Machine-learning estimates, not calculations

Q: What does estimated HSE06 give for substitutional Ta on the Mo site with Lu at a site normally held by Mo as its nearest neighbour in 2H-MoS2 (space group P63/mmc) (remark: shallow levels aren't counted)?
A: The thermodynamic -1/-2 level above the valence band is 0.42 eV.

Q: What does ML-predicted HSE06 give for the +1 state of mobile interstitial Cr in ZnO (space group P63mc) (wurtzite)?
A: The rate-limiting migration barrier is 0.65 eV.

Q: What does estimated HSE06 give for the Mg_Al-Na_Al pair in wurtzite AlN?
A: The binding energy (positive if they attract) (Mg_Al(0) + Na_Al(0) → Mg_Al–Na_Al(0)) is 0.63 eV.

Q: What does surrogate HSE06 give for In on Y's site next to a vacancy of O in bixbyite Y2O3?
A: The energy released by the reaction In_Y(0) + v_O(0) → In_Y–v_O(0) is 0.97 eV.

Task: estimate the surrogate HSE06 result for the first-neighbour pair formed by one Cu atom in place of a host Ga atom and the F_i defect in zinc-blende GaAs (remark: shallow levels aren't counted).
Answer: -2/-3 level, VBM-referenced 1.02 eV

Q: What does ML-predicted HSE06 give for a complex of Ca in place of one In atom and a Mo atom occupying an In site in zinc-blende InP?
A: The equilibrium binding energy at the conduction band's bottom is 0.11 eV.

Task: estimate the ML-predicted r2SCAN result for vacancy-mediated Mn_Si (V_Si partner) in NiSi2 (space group Fm-3m) (fluorite-type).
Answer: migration barrier 1.78 eV

Q: What does ML-estimated HSE06 give for Nb(i), q = +5 in GaN (wurtzite)?
A: The activation energy for migration is 1.98 eV.

Task: estimate the ML-r2SCAN result for the +2 state of substitutional Bi on the Si sublattice diffusing with a Si vacancy in SiC (4H).
Answer: energy barrier for diffusion (excluding formation) 6.4 eV

Task: estimate the ML-predicted HSE06 result for Ag on Si's site next to interstitial K in silicon.
Answer: binding energy of the complex formed via Ag_Si(0) + K_i(+1) → Ag_Si–K_i(+1) 0.42 eV

Task: estimate the ML-predicted HSE06 result for a complex of a Sn atom occupying an Al site and a F_i interstitial in θ-Al2O3 (space group C2/m).
Answer: binding energy associated with Sn_Al(+1) + F_i(0) → Sn_Al–F_i(+1) 0.12 eV

Q: What does ML-HSE06 give for Ti on Zn's site next to interstitial Ni in zinc-blende ZnSe?
A: The binding energy (positive if they attract) (Ti_Zn(+1) + Ni_i(+1) → Ti_Zn–Ni_i(+2)) is 0.08 eV.

Task: estimate the ML-predicted HSE06 result for phosphorus substituting for oxygen next to a lithium atom at an interstitial site in monoclinic ZrO2 (remark: shallow levels aren't counted).
Answer: ε(+8/+6) − E_V 1.24 eV

Q: What does estimated HSE06 give for Cd on Ca's site next to In on Ca's site in fluorite CaF2?
A: The binding energy of the complex formed via Cd_Ca(+1) + In_Ca(+1) → Cd_Ca–In_Ca(+2) is -0.18 eV.

Task: estimate the ML-estimated HSE06 result for Cl on C's site next to interstitial Cr in diamond (remark: shallow levels aren't counted).
Answer: +1/0 thermodynamic level below the CBM 2.54 eV

Q: What does ML-predicted HSE06 give for the nearest-neighbour configuration of one Cl atom in place of a host Ge atom and substitutional Te on the Ge site in germanium?
A: The binding energy of the +1 complex is 1.94 eV.

Task: estimate the ML-predicted HSE06 result for Mg on the Ga sublattice next to Cu occupying one Ga site in β-Ga2O3.
Answer: defect-pair binding energy for Cu_Ga(0) + Mg_Ga(-1) → Cu_Ga–Mg_Ga(-1) 0.12 eV

Q: What does ML-predicted HSE06 give for a single Ga vacancy as a nearest neighbour of Sr substituting for In in crystalline InGaZnO4, with Ga and Zn ordered in rows?
A: The binding energy (attraction positive) for Sr_In(-1) + v_Ga(-2) → Sr_In–v_Ga(-3) is -0.27 eV.

Task: estimate the ML-estimated HSE06 result for N on O's site next to Sn on Sc's site in bixbyite Sc2O3.
Answer: binding energy (positive if they attract) (N_O(+4) + Sn_Sc(+1) → N_O–Sn_Sc(+5)) -1.13 eV

Q: What does ML-r2SCAN give for Ta migration by the interstitial mechanism in GaSb (space group F-43m) (zinc-blende, charge 0)?
A: The diffusion barrier is 1.43 eV.

Task: estimate the estimated HSE06 result for the Be_i defect and the I-on-O substitution on neighbouring sites in hexagonal La2O3 (remark: shallow levels aren't counted).
Answer: transition level below conduction band (+1/-1) 0.66 eV

Q: What does surrogate HSE06 give for the Ca_Sn-Mg_Sn pair in rutile SnO2 (remark: shallow levels aren't counted)?
A: The thermodynamic -1/-2 level above the valence band is 1.65 eV.

Q: What does ML-estimated HSE06 give for W on Hf's site next to a vacancy of Hf in polar orthorhombic HfO2 (space group Pca21)?
A: The complex binding energy, W_Hf(+2) + v_Hf(-4) → W_Hf–v_Hf(-2) is 2.05 eV.

Task: estimate the surrogate HSE06 result for Mo substituting for W paired with Zr replacing a W atom in 2H-WS2.
Answer: binding energy when E_F lies at mid-gap -0.15 eV